Neural-network predictions for real and hypothetical materials (not calculations):

[ML-r²SCAN] Sc2Sn2O7 in C2/m: estimated energy gap = 3.76 eV
[ML-r²SCAN] Rb5CaAg2P3 in P-421m: average linear thermal expansion coefficient at 300 K = 24.6 ×10⁻⁶ K⁻¹
[ML-r²SCAN] VCrNi4Pt14Rh4 in R3: plasma frequency = 3.43 eV
[ML-r²SCAN with HSE06 band edges] LaBiCu2O2Se2 in P4mm, Sc-on-La substitution (ScLa) (remark: further charges may be stable): E(+/0) - E_VBM = 0.08 eV
[ML-r²SCAN] La2NiRu in P21/m: estimated energy gap = 0.00 eV
[ML-r²SCAN+U] Ca3VO4 in Cmmm, neutral vanadium vacancy (Vac_V), V-rich: formation energy E_f = 1.31 eV
[ML-r²SCAN+rVV10] Rb5CuAs2 in P63/mmc: conduction-band effective mass = 0.232 m0
[ML-r²SCAN] Ca4Hf6Zr2Se3N9 (0001) surface in P312: workfunction = 4.07 eV
[ML-r²SCAN] Mg2Al2CuWO9 in P-1: estimated energy gap = 1.29 eV
[ML-r²SCAN+rVV10] AlBi3RuAu2 (101) surface in Fmm2: workfunction = 4.31 eV
[ML-r²SCAN] non-crystalline cobalt-tantalum-calcium (71 at.% Co, 15 at.% Ta and 14 at.% Ca) (remark: a learned potential made the glass): density ρ = 8.46 g/cm^3
[an ML model of the study of adsorption in HSE06 (starting from r²SCAN's structures)] ThCu3 (010) surface in Cmcm: energy of adsorption of CO from the Heyd–Scuseria–Ernzerhof (HSE06) functional = -1.87 eV